Surrogate-model predictions

- h-boron nitride, Sn_B-Ti_B associate: surrogate hybrid DFT (HSE06) binding energy of the complex (Fermi energy at the conduction band edge, positive = bound) 0.44 eV
- IGZO (P2/m), Ag_In-Sn_In associate, ordered alloy structure: ML-estimated hybrid DFT (HSE06) (remark: shallow levels aren't counted) ε(0/−) − Ev 1.1 eV
- 2H-tungsten diselenide, Al_W-Hᵢ associate: ML-estimated hybrid DFT (HSE06) (remark: shallow levels aren't counted) ε(−/2−) − Ev 0.59 eV
- hexagonal gallium nitride, Mn_Ga-Na_Ga associate: surrogate hybrid DFT (HSE06) binding energy of the complex (Mn_Ga⁰ + Na_Ga²⁻ ⇌ (Mn_Ga–Na_Ga)²⁻, positive = bound) 0.42 eV
- β-Ga2O3 (C2/m), B on Ga's site next to Mo on Ga's site: estimated hybrid DFT (HSE06) (remark: shallow levels aren't counted) ε(2+/+) − Ev 2.12 eV
- β-silicon carbide, Pt_C-Ti_C associate: estimated hybrid DFT (HSE06) (remark: shallow levels aren't counted) Ec − ε(4+/3+) 2.15 eV
- rutile germanium dioxide, As_Ge-Fe_Ge associate: ML-predicted hybrid DFT (HSE06) (remark: shallow levels aren't counted) ε(2+/+) − Ev 0.36 eV
- HfO2 (Pca21), B on Hf's site next to interstitial O: ML-estimated hybrid DFT (HSE06) binding energy of the complex (B_Hf⁻ + Oᵢ²⁻ ⇌ (B_Hf–Oᵢ)³⁻, positive = bound) 0.6 eV
- magnesium oxide (Fm3̄m), Br_O-P_O associate: estimated hybrid DFT (HSE06) binding energy of the complex (Fermi energy at mid-gap, positive = bound) 0.72 eV
- theta-alumina (C2/m), Mg_Al-Mg_Al associate: ML-estimated hybrid DFT (HSE06) binding energy of the complex (Mg_Al⁰ + Mg_Al⁺ ⇌ (Mg_Al–Mg_Al)⁺, positive = bound) 0.46 eV
- fluorite calcium fluoride, Si_F-V_Ca associate: estimated hybrid DFT (HSE06) binding energy of the complex (neutral pair from neutral constituents, positive = bound) 9.11 eV
- GaAs (F-43m), Fe migration by the interstitial mechanism, zinc-blende, charge 0: estimated hybrid DFT (HSE06) migration barrier 0.53 eV